# ML estimates for materials that may not exist (not simulated directly)

Zr3Mo–a-HfO2 interface by ML-r²SCAN (remark: a learned potential made the glass; this method failed a lab check) => effective work function of the metal on the dielectric 3.5 eV